Surrogate-model predictions

{"compound": "hexagonal MoP(0001)/hexagonal MoSe2(0001) interface", "method": "estimated r2SCAN+rVV10", "remark": "this method failed a lab check: work of separation", "work of separation [J/m2]": 2.14}
{"compound": "tetragonal Cr5B3(112)/rhombohedral Pd20Te7(01-12) interface", "method": "estimated r2SCAN+rVV10", "work of separation [J/m2]": 3.35}
{"compound": "perovskite Ti3AlN(110)/tetragonal HfSiS(001) interface", "method": "estimated r2SCAN+rVV10", "work of separation [J/m2]": 2.28}
{"compound": "tetragonal LiOH(001)/rhombohedral RbHoS2(11-20) interface", "method": "estimated r2SCAN+rVV10", "work of separation [J/m2]": 0.38}
{"compound": "tetragonal V8N(100)/cubic NiMnSb(100) interface", "method": "estimated r2SCAN+rVV10", "work of separation [J/m2]": 4.18}
{"compound": "face-centered cubic Pt(100)/cubic CoAl(110) interface", "method": "estimated r2SCAN+rVV10", "work of separation [J/m2]": 5.08}
{"compound": "cubic TiN(100)/B35 CoSn(20-21) interface", "method": "estimated r2SCAN+rVV10", "work of separation [J/m2]": 1.5}
{"compound": "fcc Cu(111)/tetragonal CdZnTe2(100) [zincblende (110)] interface", "method": "estimated r2SCAN+rVV10", "remark": "this method failed a lab check: work of separation", "work of separation [J/m2]": 1.17}
{"compound": "B2 LiTl(110)/orthorhombic Fe3C(110) interface", "method": "estimated r2SCAN+rVV10", "work of separation [J/m2]": 1.79}
{"compound": "I-42m Cu2HgSiTe4(110) on I-42d CuGaTe2(110)", "method": "estimated r2SCAN+rVV10", "work of separation [J/m2]": 0.68}
{"compound": "rhombohedral Bi(01-12)/cubic Laves phase HfMo2(110) interface", "method": "estimated r2SCAN+rVV10", "work of separation [J/m2]": 2.98}
{"compound": "orthorhombic FeP2(101)/cubic ZnSe(100) interface", "method": "estimated r2SCAN+rVV10", "work of separation [J/m2]": 1.08}
{"compound": "face-centered cubic Pd(110)/rhombohedral BiFeO3(11-20) interface", "method": "estimated r2SCAN+rVV10", "remark": "this method failed a lab check: work of separation", "work of separation [J/m2]": 1.98}
{"compound": "orthorhombic Ir2Si(100)/tetragonal Sn(110) interface", "method": "estimated r2SCAN+rVV10", "work of separation [J/m2]": 2.99}
{"compound": "P63/mmc Er(0001) on Cmcm FeAl6(001)", "method": "estimated r2SCAN+rVV10", "work of separation [J/m2]": 3.1}
{"compound": "P6/mmm TiB2(10-12) on I4/mmm HfH2(101)", "method": "estimated r2SCAN+rVV10", "work of separation [J/m2]": 3.22}
{"compound": "tetragonal Co2B(211)/hexagonal Hf(0001) interface", "method": "estimated r2SCAN+rVV10", "work of separation [J/m2]": 5.14}
{"compound": "R-3 Pd20Te7(01-12) on I-42m Ag2ZnSnS4(110)", "method": "estimated r2SCAN+rVV10", "remark": "this method failed a lab check: work of separation", "work of separation [J/m2]": 1.25}
{"compound": "P63/mmc Re(0001) on P21/c As2Se3(010)", "method": "estimated r2SCAN+rVV10", "remark": "this method failed a lab check: work of separation", "work of separation [J/m2]": 2.46}
{"compound": "hexagonal Nb5N6(10-10)/tetragonal TiGa3(112) interface", "method": "estimated r2SCAN+rVV10", "work of separation [J/m2]": 3.13}
{"compound": "I4/mmm Pt2Si(100) on Pmmm KAuO2(010)", "method": "estimated r2SCAN+rVV10", "remark": "this method failed a lab check: work of separation", "work of separation [J/m2]": 0.49}
{"compound": "cubic YbHg(111)/C49 ZrSi2(010) interface", "method": "estimated r2SCAN+rVV10", "work of separation [J/m2]": 2.05}
{"compound": "α-Ta(110)/rhombohedral LaAlO3(10-14) interface", "method": "estimated r2SCAN+rVV10", "remark": "this method failed a lab check: work of separation", "work of separation [J/m2]": 1.85}
{"compound": "P63/mmc Hf(10-10) on R-3c InBO3(10-14)", "method": "estimated r2SCAN+rVV10", "remark": "this method failed a lab check: work of separation", "work of separation [J/m2]": 2.55}